Surrogate-model predictions

Q: What does ML-estimated r2SCAN+rVV10 give for the Al<sub>4</sub>CO<sub>4</sub>(110)/BaAl<sub>2</sub>O<sub>4</sub>(10-10) interface?
A: The work of separation is 2.5 J/m².

Task: estimate the ML-estimated r2SCAN+rVV10 result for the SiC<sub>2</sub>N<sub>4</sub>(100)/AlTaO<sub>4</sub>(010) interface.
Answer: work of separation 1.2 J/m²